Surrogate-model predictions

Calculations on HfRu(100)/lanthanum scandate (001) with ML-estimated r2SCAN+rVV10 (remark: this method failed a lab check: work of separation) yield a work of separation W_sep of 2.59 J m-2.

Calculations on zinc(0001) in contact with Y-terminated yttrium diboride (0001) with ML-estimated r2SCAN+rVV10 (remark: this method has passed no lab check, and failed one on pairs that react) yield a work of separation W_sep of 1.98 J m-2.

Calculations on copper(111) in contact with 4H-structured silicon carbide (112̄0) with ML-estimated r2SCAN+rVV10 (remark: this method failed its lab check) yield a work of separation W_sep of 2.67 J m-2.

Calculations on tetragonal molybdenum dioxide (101)/BaMg₂Sb₂(0001) with ML-estimated r2SCAN+rVV10 (remark: this method failed a lab check: work of separation) yield a work of separation W_sep of 1.37 J m-2.

With ML-estimated r2SCAN+rVV10, we obtain for Pd₇Se₄(100)/bismuth oxyselenide (112) (remark: this method failed a lab check: work of separation) a work of separation W_sep of 1.21 J m-2.

Calculations on Ni₃Ge(110)/silica(110) [I4̄2d] with ML-estimated r2SCAN+rVV10 (remark: this method failed a lab check: work of separation) yield a work of separation W_sep of 1.87 J m-2.

With ML-estimated r2SCAN+rVV10, we obtain for P6/mmm HfB2(10-11) on Im-3m Ta(100) a work of separation W_sep of 4.13 J m-2.

With ML-estimated r2SCAN+rVV10, we obtain for InGaP₂(100) [zincblende (110)]/calcium zirconate (001) a work of separation W_sep of 1.27 J m-2.